Machine-learning estimates for real and hypothetical materials.

[ML-r2SCAN] (100)-oriented NaYCl4 surface (space group P4/mmm): surface energy σ = 0.2 J/m²
[ML-r2SCAN] Mn15Co3GeW3 (space group P2/m): Drude plasma energy ħΩ_p = 1.8 eV
[ML-r2SCAN and r2SCAN+rVV10] LaMgInTe4 (space group I-4): static relative permittivity = 17
[ML-r2SCAN+rVV10] AgOHfN (space group P21/m) (remark: without LO-TO splitting): maximum zone-center phonon frequency (no LO-TO splitting) = 779 cm-1
[ML-HSE06] (110)-oriented Rb2SiF6 surface (space group Fm-3m), from the bulk band edges: E_vac − E_VBM = 10.1 eV
[ML-r2SCAN] (210)-oriented AuRh surface (space group Pm-3m): work function φ = 5.0 eV
[ML-r2SCANh] Mg12Ge5SiO24 (space group P1): estimated bandgap energy = 5.2 eV
[ML-r2SCAN+rVV10 with HSE06 band edges] BaRh4Se8 (space group C2/m), vacancy on the Rh sublattice (V_Rh) (remark: further charges may be stable): acceptor level (0/-1) above Ev = 0.4 eV